Estimated by a model fitted to DFT

* Fm-3m BaS(100) on I4/mmm Ca4Bi2O(001): ML-r2SCAN+rVV10 work of separation W<sub>sep</sub> 1.02 J/m2
* cubic TaN(100) on a cubic BaSe(100) substrate: ML-r2SCAN+rVV10 (remark: this method failed a lab check: work of separation) work of separation W<sub>sep</sub> 0.76 J/m2
* hexagonal V<sub>2</sub>GaC(0001) on an orthorhombic SnWO<sub>4</sub>(010) substrate: ML-r2SCAN+rVV10 (remark: this method failed a lab check: work of separation) work of separation W<sub>sep</sub> 1.38 J/m2
* rhombohedral B<sub>6</sub>As(01-12) on a 6H SiC(0001)A substrate: ML-r2SCAN+rVV10 work of separation W<sub>sep</sub> 3.39 J/m2